Estimates only: a machine-learned model predicted what each named method would give, and no value below is a calculation or measurement. Some random noise has been added.

Property: dopant segregation energy (positive if the dopant prefers the semiconductor interior to every interface site); system: an interstitial N atom sitting between the PtGa2 (fluorite type) film and the Ge (111) surface (remark: an idealized interface); ML-r2SCAN value: about -0.5 eV.
The ML-r2SCAN value of the dopant segregation energy (positive if the dopant prefers the semiconductor interior to every interface site) for one Pt atom in an interstitial position at an interface site in the ZrGe/Ge (100) stack (remark: an idealized interface) is -2.93 eV.
The table lists the ML-r2SCAN bulk-to-interface transfer energy (dopant energy at the best interface site minus that in the semiconductor) for In substituting for Si at the interface of SiGe (110) with an overlayer of NiGa (remark: an idealized interface) as about -0.94 eV.
If ML-r2SCAN is used for an interstitial B atom in the interfacial region of amorphous Ho0.7Si0.3O1.41N0.16/Ge (100) (remark: an idealized interface; a learned potential made the glass), the resulting interfacial segregation energy (energy at the preferred interface site, taking the semiconductor interior as zero) is -3.1 eV.
Within the ML-r2SCAN approximation, the solute segregation energy (energy with the dopant at its preferred interface site less that with it in the semiconductor) for the Pt_i defect at the interface between YGa2 and Si (111) (remark: an idealized interface) takes the value -2.0 eV.
ML-r2SCAN puts the segregation energy (minimum dopant energy over interface sites minus its energy within the semiconductor) for C on a host lattice site at the junction of Ti and Ge (100) (remark: an idealized interface) at -3.5 eV.
Density functional theory with ML-r2SCAN puts the segregation energy (minimum dopant energy over interface sites minus its energy within the semiconductor) for the Ga_Si substitutional defect at the buried interface of HfGe2 (C49)-covered Si (100) (remark: an idealized interface) at -1.1 eV.
This section concerns a single Be atom replacing Si placed at the NbGe2-on-Si (110) interface (remark: an idealized interface), whose dopant segregation energy (best interface site relative to the semiconductor interior, negative if the interface is preferred) in ML-r2SCAN is -1.5 eV.
